Learned estimates of DFT results for real and hypothetical materials.

At the ML-r2SCAN meta-GGA level, Ca₂GeSiN₄ (C2/c, #15) shows a valence-band hole effective mass of 1.66 mₑ.